Predictions of a model fitted to DFT for known or invented materials

CsH4F5 (#88) by ML-r2SCAN → hole mass 21.2 m_e
Sn3Ni2O8 (#14) by ML-r2SCAN+U → hole mass 6.6 m_e
YRbCs8Br5Cl7 (#2) by ML-r2SCAN+rVV10 → hole mass 13.6 m_e
In2AlP3 (indium aluminum phosphide) (#119) by ML-r2SCAN+rVV10 → hole mass 0.52 m_e
Na3Yb2CrO6 (sodium ytterbium chromium oxide) (#12) by ML-r2SCAN+U → hole mass 9.2 m_e
YAlF6 (yttrium aluminum fluoride) (#225) by ML-r2SCAN → hole mass 4.8 m_e
K3Na6In3Ga2Ag2Cl26 (P-1) by ML-r2SCAN+rVV10 → hole mass 8.7 m_e
C7H9Cl4Hg2NO (P-1) by ML-r2SCAN+rVV10 → hole mass 5.2 m_e
GaMg2SbP3N (#121) by ML-r2SCAN+rVV10 → hole mass 0.53 m_e
MnPuF6 (C2/m) by ML-r2SCAN+U+rVV10 → hole mass 3.8 m_e
LuNpO4 (lutetium neptunium oxide) (#123) by ML-r2SCAN → hole mass 3.10 m_e
Ni2InK4AsSe7 (#2) by ML-r2SCAN+rVV10 → hole mass 7.2 m_e
LiCuPdClF6 (Cc) by ML-r2SCAN → hole mass 12.6 m_e
FeTi2TaO8 (Pmma) by ML-r2SCAN+U → hole mass 2.18 m_e
CaCdHf2O6 (calcium cadmium hafnium oxide) (#38) by ML-r2SCAN → hole mass 2.02 m_e
Pb3O2(SO4) (P21/m) by ML-r2SCAN+rVV10 → hole mass 2.93 m_e
Sr2TeSi2O7 (#2) by ML-r2SCAN+U → hole mass 4.7 m_e
Tl2MgY2SrSe8 (#57) by ML-r2SCAN → hole mass 0.84 m_e
C8H5CoKO5 (#15) by ML-r2SCAN → hole mass 22.5 m_e
Sr3P3O10Cl (#62) by ML-r2SCAN → hole mass 7.7 m_e
La3YTi3O12 (lanthanum yttrium titanium oxide) (#2) by ML-r2SCAN → hole mass 4.4 m_e
Ba23Sr8VO32 (barium strontium vanadium oxide) (#123) by ML-r2SCAN → hole mass 16.9 m_e
Na2ReO4 (sodium rhenium oxide) (#12) by ML-r2SCAN → hole mass 7.3 m_e
KMoBiO5 (P21/c) by ML-r2SCAN → hole mass 4.9 m_e
VBaSi3O9 (#9) by ML-r2SCAN+U+rVV10 → hole mass 12.6 m_e
Cs4Ta2Te7 (C2/m) by ML-r2SCAN+rVV10 → hole mass 1.32 m_e
K2Pt(NO2)3F3 (Pm) by ML-r2SCAN → hole mass 4.8 m_e
KCoF4 (potassium cobalt fluoride) (#14) by ML-r2SCAN+U → hole mass 18.3 m_e
ZrTeSe4 (Pmn21) by ML-r2SCAN+rVV10 → hole mass 0.41 m_e
RbMgScCl6 (rubidium magnesium scandium chloride) (#19) by ML-r2SCAN+rVV10 → hole mass 10.0 m_e
Sr6VO8 (Fm-3m) by ML-r2SCAN → hole mass 6.4 m_e
LiNb3O8 (lithium niobium oxide) (#15) by ML-r2SCAN → hole mass 3.4 m_e